Estimates from a network trained on simulations for possibly hypothetical materials (not first-principles results)

Calculations on Ta5Fe in P4/mmm with ML-r2SCAN (remark: without LO-TO splitting) yield a highest-frequency Γ mode without LO–TO splitting of 222 cm^-1.
Calculations on Ni₃Pb₂Ga₂ in Pmmn with ML-r2SCAN+rVV10 yield an E_f of -0.14 eV/atom.
Calculations on K₂TeOF₄ in Cmcm with ML-r2SCAN yield a mh* of 18.8 m₀.
With ML-r2SCAN, we obtain for Ti₅Al₁₆Si₁₅Hg₄Ge₁₆As₂₄ in P1̄ an optical dielectric constant calculated with r2SCAN of 15.0.
Calculations on the (112) surface of BaCaO2 in Cmcm with ML-RPBE yield an E_ads(O) from RPBE of 1.55 eV.
With an ML model of a dielectric-dependent hybrid + spin-orbit coupling, we obtain for β-Al0.5In0.25Ga1.25O3/β-Al1.5Ga0.5O3 on β-Ga2O3(001) (remark: this method failed a lab check) a valence band discontinuity ΔEv (positive if higher in β-Al₀.₅In₀.₂₅Ga₁.₂₅O₃) of 0.34 eV.
With ML-r2SCAN+rVV10, we obtain for glassy boron tantalum oxide (B₀.₉₆Ta₀.₀₄O₁.₅₄) (remark: a learned potential made the glass) an energy of formation of -2.60 eV/atom.
Calculations on a N vacancy (VN) in Ca₇SnN₆ in Ibam with ML-r2SCAN with HSE06 band edges (remark: further charges may be stable) yield a (0/+1) CTL above the VBM of 2.16 eV.
With ML-r2SCAN, we obtain for glassy SiAlLaON (19.9 at.% Si, 15.2 at.% Al, 3.9 at.% La, 46.4 at.% O and 14.7 at.% N) (remark: a learned potential made the glass) a ΔEf of -2.58 eV/atom.
With ML-HSE06, we obtain for PrLuZn₂P₂O₁₀ in P3m1 (remark: 4f levels left out) an estimated band gap Eg of 5.38 eV.
Calculations on Hf₃CrIr₂ in Cmmm with ML-r2SCAN yield an estimated band gap Eg of 0.00 eV.
With ML-r2SCAN, we obtain for ordered GaSb₀.₅P₀.₅ (112) in P4̄m2 a valence band maximum below the vacuum level of 4.97 eV.